# A fitted model's guesses for known or invented materials

Within ML-HSE06 + SOC, the In<sub>0.1875</sub>Ga<sub>0.8125</sub>As<sub>0.5625</sub>Sb<sub>0.4375</sub>–Al<sub>x</sub>Ga<sub>1−x</sub>Sb (x = 0.875) heterointerface on a (001) InP substrate (remark: this method failed a lab check) is found to have an electron barrier from the first layer into the second of 0.50 eV. Within ML-r2SCAN+rVV10, PbGe (space group F-43m) is found to have an energy of formation of 0.22 eV/atom. SiGe3As8Se28 (space group C2/c) (at 300 K) was studied in ML-r2SCAN meta-GGA, where its isotopically pure lattice thermal conductivity equals 0.44 W/(m K). Within an ML model of the study of a defect (r2SCAN, against HSE06's band edges, with one trapped carrier's self-interaction removed), interstitial K in Sc2Si2O7 (space group C2/m) (remark: further charges may be stable) is found to have a defect's formation energy in mid-gap, under the growth that favours it of 4.06 eV. a-Te<sub>0.34</sub>As<sub>0.33</sub>Si<sub>0.23</sub>Sb<sub>0.1</sub> was studied in ML-r2SCAN meta-GGA (remark: a learned potential made the glass), where its static dielectric constant equals 17.3. Within ML-r2SCAN meta-GGA, MnNa<sub>2</sub>SrF<sub>8</sub> (space group P2/m) is found to have a shear modulus of 20.9 GPa. a-In<sub>0.55</sub>Y<sub>0.34</sub>Sn<sub>0.11</sub>O<sub>1.56</sub> was studied in ML-r2SCAN+rVV10 (remark: a learned potential made the glass), where its Young's modulus equals 111 GPa. Within ML-r2SCAN+U, PtAu2CrO6 (space group P2) is found to have a plasma frequency of 0.96 eV. strontium thioaluminate (SrAl<sub>2</sub>S<sub>4</sub>) (space group Cccm) was studied in ML-r2SCAN+rVV10, where its energy of formation equals -1.73 eV/atom. Within ML-r2SCAN meta-GGA, Bi<sub>2</sub>Ba<sub>2</sub>S<sub>5</sub> (space group P2<sub>1</sub>/c) is found to have a predicted band gap of 1.71 eV. Within ML-r2SCAN+rVV10, C<sub>9</sub>H<sub>18</sub>N<sub>2</sub>O<sub>3</sub>S (space group P2<sub>1</sub>) is found to have a mean electron mass of 6.2 m_e. a-Zr<sub>0.55</sub>La<sub>0.29</sub>Ti<sub>0.16</sub>O<sub>1.86</sub> was studied in ML-r2SCAN+rVV10 (remark: a learned potential made the glass), where its formation energy equals -3.67 eV/atom. Pt<sub>2</sub>LiH<sub>6</sub> (space group Pbam) was studied in ML-DFT (PBEsol), where its shear modulus equals 28.6 GPa. Ga<sub>2</sub>NaCsTe<sub>2</sub>Se<sub>2</sub> (space group P2) was studied in ML-r2SCAN+rVV10, where its energy of formation equals -0.90 eV/atom. Within ML-r2SCAN meta-GGA, BaCo4Sn4Ge2 (space group I-42m) is found to have a plasma frequency of 2.15 eV. The (110) surface of La3Y2Si3Sn2F35 (space group P21/c) was studied in ML-r2SCAN meta-GGA, where its surface energy equals 0.45 J/m2.